compound, symmetry, system, method, remark, result
TiCr4InAsPd2Se11, C2/m, -, ML-r²SCAN, -, bulk elastic modulus 66 GPa
β-Al1.25In0.5Ga0.25O3/β-Al0.75Ga1.25O3 on β-Ga2O3(010), -, -, an ML model of a dielectric-dependent hybrid + spin-orbit coupling, this method failed a lab check, valence band offset ΔEv (positive if lower in the second layer) -0.2 eV
amorphous Ge27As8Se65, -, -, ML-r2SCAN+D3, a learned potential made the glass, ΔE_form -0.1 eV atom⁻¹
Rb2ZnPt2O6, C2/m, "Rb self-interstitial (Rb_{i}), growth conditions giving the lowest defect formation energy", ML-r2SCAN with HSE06 band edges, further charges may be stable, energy of defect formation with the Fermi level at the gap centre 4.8 eV
CdGeSbS3O2, R3, -, ML-r2SCAN+rVV10, -, bulk elastic modulus 35 GPa
amorphous N73Zr14P7Ti6 oxide, -, -, ML-r2SCAN+rVV10, a learned potential made the glass, density 3.5 g/cm3
Sb(0001) on SrO-ended SrTiO3(001) (cubic perovskite structure), -, -, ML-r2SCAN+rVV10 with HSE06 band edges, -, n-type Schottky barrier 2.3 eV
Gd2GeB2O8, Pbcn, -, ML-r²SCAN, -, predicted energy gap 5.0 eV
amorphous Zn32.5In5.6W5.2O56.6, -, -, ML-r2SCAN+rVV10, a learned potential made the glass, Young modulus 86 GPa
Ta9Cu5Os3Rh2, C2/c, -, ML-r²SCAN, -, electrical resistivity at 300 K 68 uOhm cm
Ba5Sr5Mg2PdN, Immm, -, ML-r2SCAN+rVV10, -, predicted energy gap 0.0 eV
Ga0.0625Al0.9375N/Al0.6875In0.3125N heterojunction grown on AlN(0001), -, -, ML-HSE06 + spin-orbit coupling, this method failed a lab check, conduction band offset ΔEc (positive if lower in the first layer) -1.6 eV
interface between crystalline CrWN2 and amorphous ZrO2, -, -, ML-r²SCAN, a learned potential made the glass; this method failed a lab check, EWF 3.9 eV
(10-14)-oriented SrGa2N2 surface, R-3m, -, ML-r²SCAN, -, valence band maximum below the vacuum level 2.7 eV
Ge/Al0.4375Ga0.5625As on GaP(001), -, -, ML-HSE06 + spin-orbit coupling, this method failed a lab check, conduction band offset ΔEc (positive if lower in the first layer) 0.0 eV
Mg0.5Zn0.5Se/MgSe0.4375S0.5625 heterojunction grown on GaAs(001), -, -, ML-HSE06 + spin-orbit coupling, this method failed a lab check, conduction band offset ΔEc (positive if lower in the first layer) 0.3 eV
Al0.25Ga0.75As0.75P0.25/AlAs0.875Sb0.125 on GaAs(001), -, -, ML-HSE06 + spin-orbit coupling, this method failed a lab check, conduction band offset ΔEc (positive if lower in the first layer) -0.3 eV
(11-1)-oriented PrPO3 surface, P2_1/m, -, ML-r²SCAN, 4f levels left out, valence band maximum below the vacuum level 5.6 eV
SrMnNiP2, I-4m2, -, ML-r²SCAN, -, bulk elastic modulus 67 GPa
"Fm-3m CoSi2(111) on R-3m RbNdS2(10-11), fit 3", -, -, ML-r2SCAN+rVV10, this method failed a lab check, work of separation 0.6 J m⁻²
FeF3, Fd-3m, -, ML-r2SCAN+U and HSE06, -, low-frequency dielectric constant 6.5
MgBeS2, I-42d, temperature: 300, ML-r²SCAN, -, "isotope-pure κph at T = 300 K, averaged over directions (BTE, r2SCAN) 24 W/m-K"
RaY2Cr2Ti2O12, Pc, -, ML-HSE06, -, predicted energy gap 2.0 eV
amorphous Zn22.8Mg16.7Ge5.1Sn1.9O53.5, -, -, ML-r²SCAN, a learned potential made the glass, εs 11